Crystal  Space group  System  Method  Valence band maximum below the vacuum level [eV]
C5H8OGe2F4  C2/c  (31-3) surface  ML-r2SCAN+rVV10  6.34
GaAlGe2Se2  R3m  (10-17) surface  ML-r²SCAN  5.16
(110)-oriented magnesium orthotitanate surface  Ima2  -  ML-r²SCAN  6.08
(0001)-oriented CsGaMo2O8 surface  P-3m1  -  ML-r²SCAN  6.37